Surrogate-model predictions

formula; theory; remark; interfacial work of separation [J m⁻²]
orthorhombic ZnSb(010) covered by fcc Al(100); estimated r2SCAN+rVV10; this method failed a lab check: work of separation; 1.15
hexagonal V2AlC(10-10) covered by trigonal Sc2C(0001); estimated r2SCAN+rVV10; -; 2.22
orthorhombic Rh2O3(001) covered by orthorhombic Fe3Al2Si4(010); estimated r2SCAN+rVV10; this method failed a lab check: work of separation; 4.15
α2-Ti3Al(0001) covered by hexagonal YCu5(10-10); estimated r2SCAN+rVV10; -; 3.3
orthorhombic Bi2TeO5(100) covered by tetragonal TiGa3(001); estimated r2SCAN+rVV10; this method failed a lab check: work of separation; 1.19
Cr(110)/O-terminated PtCoO2(0001) interface; estimated r2SCAN+rVV10; this method has passed no lab check, and failed one on pairs that react; 4.62
C2/m TiO(20-1) on Pnnm OsAs2(101); estimated r2SCAN+rVV10; this method failed a lab check: work of separation; 2.68
I4/mcm Ta2B(101) on Pm-3m TaIr3(100); estimated r2SCAN+rVV10; -; 5.65
R-3m NaInS2(10-14) on Cmcm AgCuS(010); estimated r2SCAN+rVV10; -; 0.57
Ce(111) on Ta-ended TaN(10−11) (tungsten carbide structure); estimated r2SCAN+rVV10; this method has passed no lab check, and failed one on pairs that react; 3.35
CsCl-type HoHg(100) covered by orthorhombic Ni2Ge(100); estimated r2SCAN+rVV10; -; 3.52
TaN(10-10) [P-6m2] covered by rock-salt ThSe(100); estimated r2SCAN+rVV10; -; 2.34
fcc Al(110) covered by tetragonal Mo3B2(110); estimated r2SCAN+rVV10; -; 3.78
trigonal SiO2(01-11) covered by fcc Pd(111); estimated r2SCAN+rVV10; this method failed a lab check: work of separation; 1.58
rhombohedral Ba2BiSbO6(11-20) covered by cubic TiN(100); estimated r2SCAN+rVV10; this method failed a lab check: work of separation; 1.46
Pm-3m RuAl(110) on I4/m Nb4N5(100); estimated r2SCAN+rVV10; -; 2.95
trigonal SrZn2P2(10-11) covered by TaN(10-11) [P-6m2]; estimated r2SCAN+rVV10; this method failed a lab check: work of separation; 2.34
tetragonal CdZnTe2(001) [zincblende (100)] covered by hexagonal NdGa2(10-12); estimated r2SCAN+rVV10; this method failed a lab check: work of separation; 1.57
I4/mmm ZrH2(101) on Fm-3m MgS(100); estimated r2SCAN+rVV10; this method failed a lab check: work of separation; 0.67
fcc Ag(110) covered by cubic LaSb(100); estimated r2SCAN+rVV10; -; 1.25
Pm-3n Mo3Si(100) on Fd-3m La2Sn2O7(100); estimated r2SCAN+rVV10; this method failed a lab check: work of separation; 1.57
orthorhombic Cu2SnTe3(010) covered by hexagonal ScB2(10-11); estimated r2SCAN+rVV10; -; 1.55
P-3m1 Ta2C(0001) on Cmcm DyCl3(001); estimated r2SCAN+rVV10; this method failed a lab check: work of separation; 1.12
Re(0001) on Si-ended V3Si(111) (A15 structure); estimated r2SCAN+rVV10; this method has passed no lab check, and failed one on pairs that react; 4.91